A fitted model's guesses for known or invented materials (not first-principles results)

Crystal; Symmetry; Functional; Modulus of elasticity in tension [GPa]
Sc3W4ZrN8; R-3m; ML-r2SCAN; 416